Machine-learning estimates, not calculations

With surrogate r2SCAN+rVV10, we obtain for Fm-3m ThGe(100) grown on Pnma BaBr2(100) (remark: this method failed a lab check: work of separation) a work per unit area to separate the interface into two free surfaces of 0.55 J m-2.
With surrogate r2SCAN+rVV10, we obtain for Fd-3m LaRh2(100) grown on R32 Ni3Se2(11-20) a work per unit area to separate the interface into two free surfaces of 2.88 J m-2.
Calculations on P-62m Yb3Si5(10-11) grown on I4/mmm SrGa4(101) with surrogate r2SCAN+rVV10 yield a work per unit area to separate the interface into two free surfaces of 1.81 J m-2.
Calculations on Pm-3m MgPd(100) grown on P6/mmm TiB2(0001) with surrogate r2SCAN+rVV10 yield a work per unit area to separate the interface into two free surfaces of 4.5 J m-2.
With surrogate r2SCAN+rVV10, we obtain for P42/mnm MoO2(100) grown on Fm-3m La(100) a work per unit area to separate the interface into two free surfaces of 2.98 J m-2.
Calculations on P63/mmc Ti(10-10) grown on R-3m NaInS2(10-14) with surrogate r2SCAN+rVV10 (remark: this method failed a lab check: work of separation) yield a work per unit area to separate the interface into two free surfaces of 2.66 J m-2.
Calculations on P63/mmc WSe2(0001) grown on P63/mmc CuScO2(10-10) with surrogate r2SCAN+rVV10 yield a work per unit area to separate the interface into two free surfaces of 0.34 J m-2.
With surrogate r2SCAN+rVV10, we obtain for Fd-3m YNi2(111) grown on I4/mmm MoSi2(110) a work per unit area to separate the interface into two free surfaces of 3.31 J m-2.
Calculations on Pmmn TaNi3(001) grown on Pnnm CuSe2(001) with surrogate r2SCAN+rVV10 yield a work per unit area to separate the interface into two free surfaces of 2.9 J m-2.
With surrogate r2SCAN+rVV10, we obtain for 4H SiC(11-20) grown on I41/a CaMoO4(001) a work per unit area to separate the interface into two free surfaces of 2.31 J m-2.
Calculations on P4/mmm TiAlN2(110) [rock salt (100)] grown on Fd-3m ZnFe2O4(100) with surrogate r2SCAN+rVV10 (remark: this method failed a lab check: work of separation) yield a work per unit area to separate the interface into two free surfaces of 2.97 J m-2.
Calculations on I4/m Zr5Te4(110) grown on C2/m CuAl(10-1) with surrogate r2SCAN+rVV10 yield a work per unit area to separate the interface into two free surfaces of 1.27 J m-2.
With surrogate r2SCAN+rVV10, we obtain for P2/c MgWO4(110) grown on P63/mmc AgCoO2(0001) a work per unit area to separate the interface into two free surfaces of 0.86 J m-2.
Calculations on P4/nmm InBi(001) grown on P4/mmm K2PtCl4(001) with surrogate r2SCAN+rVV10 (remark: this method failed a lab check: work of separation) yield a work per unit area to separate the interface into two free surfaces of 0.26 J m-2.
With surrogate r2SCAN+rVV10, we obtain for P63/mmc Be(0001) on P42/mbc SeO2(100) (remark: this method failed a lab check: work of separation) a work per unit area to separate the interface into two free surfaces of 1.44 J m-2.
Calculations on Pm-3m Ti3AlC(111) on Pm-3m ScPt3(111) with surrogate r2SCAN+rVV10 yield a work per unit area to separate the interface into two free surfaces of 5.16 J m-2.